Estimated by a model fitted to DFT

[estimated r²SCAN+rVV10] Na(110) deposited on aluminium diboride-type MgB2(10−11) (remark: this method has passed no lab check, and failed one on pairs that react): work of separation (WoS) = 1.07 J/m²
[estimated r²SCAN+rVV10] TiGa3(112) with a NbB2(11-20) overlayer: work of interfacial separation = 3.32 J/m²
[estimated r²SCAN+rVV10] P21/m Ir4Si5(001) on I41md TaAs(101): work of interfacial separation = 3.46 J/m²
[estimated r²SCAN+rVV10] BiO2(100) with a TiRu(111) overlayer (remark: this method failed a lab check: work of separation): work of interfacial separation = 4.63 J/m²
[estimated r²SCAN+rVV10] CuPd(110) deposited on Sc-terminated aluminium diboride-type ScB2(11−21) (remark: this method has passed no lab check, and failed one on pairs that react): work of separation (WoS) = 2.93 J/m²
[estimated r²SCAN+rVV10] P-3m1 SrMg2Bi2(0001) on R-3m Sb2Te3(0001): work of interfacial separation = 0.38 J/m²
[estimated r²SCAN+rVV10] ThO2(111) with a V3B2(110) overlayer (remark: this method failed a lab check: work of separation): work of interfacial separation = 1.89 J/m²
[estimated r²SCAN+rVV10] Ca(110) with a LaH2(111) overlayer: work of interfacial separation = 0.85 J/m²
[estimated r²SCAN+rVV10] Pt2B(0001) with a Ti3AlC(100) overlayer: work of interfacial separation = 4.17 J/m²
[estimated r²SCAN+rVV10] KCl(110) with a Hf5Te4(100) overlayer (remark: this method failed a lab check: work of separation): work of interfacial separation = 0.28 J/m²
[estimated r²SCAN+rVV10] NbB2(11-20) with a Pt2Ge3(201) overlayer: work of interfacial separation = 2.79 J/m²
[estimated r²SCAN+rVV10] LaPb3(100) with an YNi2(110) overlayer: work of interfacial separation = 2.25 J/m²
[estimated r²SCAN+rVV10] HgCdO2(010) with an AlInN2(100) [wurtzite (11-20)] overlayer: work of interfacial separation = 1.77 J/m²
[estimated r²SCAN+rVV10] TiH2(112) with a V5Si3(100) overlayer: work of interfacial separation = 3.14 J/m²
[estimated r²SCAN+rVV10] NbGe2(0001) with a MoC(11-20) overlayer: work of interfacial separation = 3.77 J/m²
[estimated r²SCAN+rVV10] cubic C(110) with a PdGa(110) overlayer (remark: this method failed a lab check: work of separation): work of interfacial separation = 3 J/m²
[estimated r²SCAN+rVV10] I4/mcm TiSb2(101) on P212121 Ag2SiO3(001) (remark: this method failed a lab check: work of separation): work of interfacial separation = 2.01 J/m²
[estimated r²SCAN+rVV10] WSi2(110) with a FePt(101) overlayer: work of interfacial separation = 4.03 J/m²
[estimated r²SCAN+rVV10] Ru(0001) deposited on rutile-type IrO2(100) (remark: this method has passed no lab check, and failed one on pairs that react): work of separation (WoS) = 3.38 J/m²
[estimated r²SCAN+rVV10] Cmc21 Gd3GaO6(110) on Pnnm RuSb2(110): work of interfacial separation = 0.56 J/m²
[estimated r²SCAN+rVV10] NaCl(100) with a PtP2(100) overlayer: work of interfacial separation = 0.34 J/m²
[estimated r²SCAN+rVV10] CaGeN2(001) with an YH2(110) overlayer (remark: this method failed a lab check: work of separation): work of interfacial separation = 2.01 J/m²
[estimated r²SCAN+rVV10] Os(0001) deposited on FeB-type HfSi(210) (remark: this method has passed no lab check, and failed one on pairs that react): work of separation (WoS) = 4.63 J/m²
[estimated r²SCAN+rVV10] Hf3Te2(001) with a Mo5Si3(110) overlayer: work of interfacial separation = 0.97 J/m²